ML-r²SCAN gives TiNbTh6 [P4/mmm] a ħω_p of 4.42 eV.